Estimates, from a fitted model

For each compound: ML-estimated Debye temperature [K]; ML-estimated volume modulus [GPa]; ML-estimated enthalpy of formation [eV/atom]
Ni7Nb3 404 210 -0.28
B3CoO3 (space group C2/m, no. 12) 687 130 -1.8
PdPrGe 245 100 -1.0
Ti5La4O16 488 150 -3.6
Mn2SF10 270 26 -2.4
GeCuAs2 (space group P4/nmm, no. 129) 260 74 -0.05
Ir7B3 295 340 -0.17
Ni2SnSi2 382 130 -0.33
CaP7 (space group P2_1/c, no. 14) 374 42 -0.37
GaInMnSe4 211 38 -0.74
Cs0.89Ir4As7.2P4.8 325 130 -0.55
BPS 490 49 -0.42
DyRh2Ge2 315 140 -0.9
BaPt4Si12 341 140 -0.45
Pt5BaAs3 210 130 -0.61
Rb6MnO4 187 32 -1.4
Al2FeLu (space group Cmcm, no. 63) 341 100 -0.43
Cu2BaP2 307 65 -0.66
BaRe0.8Ir1.2 142 90 -0.15
Lu0.1Sc0.9Fe6Ge4 (space group R-3m, no. 166) 424 160 -0.30
LuNbCuO5 410 140 -2.7
YbNiPt2 241 170 -0.73
MgGa2Sb 218 46 -0.20
SrSi4 423 70 -0.24